Estimates, from a fitted model

Table. ML-estimated band gap [electronvolts].
Ga0.99In0.01N = 3.23
Li2S8Sn3Zn = 2.11
Pb0.6Sr0.4Se = 1.35
BaNa0.04Ag1.96O2 = 2.66
Cu2CdSnP4 = 0.84
LiLaSe2 = 2.56
In0.48Ga0.52Sb0.24As0.76 = 0.55
Rb0.9Cs0.1H = 4.59
Sc0.92In0.08PSe4 = 1.55
InAgS1.94O0.06 = 1.92
EuBa2As2 = 0.92
RbAg0.4Na0.6O [I4/mmm] = 2.63
Cd4GeS6Co0.0035Ti0.0015 = 2.51
KSiAsS4 = 2.67
Mg2AlCu0.05Ag0.95Te4 [I-42m] = 2.41
CsIn5S8 = 2.23
Lu1.9Ho0.1GeO5 = 5.48
CeCd2Te2 = 1.15
TlGaP2Se6 = 2.13
Pr1.96Nd0.04O3 = 4.07
Te3P2 = 1.03
Ni4.8Mn0.2Se4Br2O12 = 3.20
K1.95Tl0.05PdSe10 = 1.51
Ga0.96Hg0.04Sb0.95S0.05 = 0.64